crystal & space group & system & method & remark & result \\
\hline
FeV2Sn2 & R-3m & - & ML-r2SCAN & - & states at Fermi level 0.53 per eV per atom \\
V2TiO6 & C2/m & - & ML-r2SCAN+U+rVV10 & - & elastic constant (C33) 202 GPa \\
La2PtO5 & P2_1/c & - & ML-r2SCAN shifted to the HSE06 gap & - & refractive index at long wavelengths 2.2 \\
Li4Mo3S5 & P-1 & point defect Li_S, in the growth environment that most promotes this defect & ML-r2SCAN+rVV10 with HSE06 band edges & further charges may be stable & formation energy with Fermi level at valence band top (charge 0) 2.5 eV \\
La8Zn2Si & C2/m & - & ML-r2SCAN & - & width of hyperbolic range 0.00 eV \\
yttrium fluoroselenide & C2/m & - & ML-r2SCAN + spin-orbit coupling & - & conduction spin splitting coefficient α 0.000 eV Å \\
K2Be3Se4(11-1) surface & P2/c & - & ML-r2SCAN+rVV10 & - & predicted gap at face 3.2 eV \\
CoPt9Pd2 & Fmmm & - & ML-r2SCAN & - & states at the Fermi level 1.2 per eV per atom \\
zinc-blende ZnTe (110)/cubic TiPtGe (100) stack & - & - & ML-r2SCAN+rVV10 with HSE06 band edges & - & conduction offset (film less substrate) -0.1 eV \\
Sr3AlSb3 & Cmce & W on Sb's site & ML-HSE06 & further charges may be stable & transition level below conduction band (+1/0) 0.8 eV \\
NiPd2ZrO6 & P1 & - & ML-r2SCAN+U & - & density 6.8 g/cm³ \\
dicesium trisulfide & Cmc2_1 & - & ML-r2SCAN and r2SCAN+rVV10 & - & highest polar longitudinal frequency 472 cm-1 \\
MoPd3Al3 & P63/m & - & ML-r2SCAN & - & interband ε2 (1 eV) 33 \\
PdCuRh6 & R-3m & - & ML-r2SCAN & - & interband ε2 (3 eV) 13 \\
lutetium fluoride & Cmcm & - & ML-r2SCAN & - & vibrational free energy (1000 K) -276 meV/atom \\
Sr2HfOsO6 & P21/c & - & ML-r2SCAN shifted to the HSE06 gap & - & birefringence at long wavelengths 0.12 \\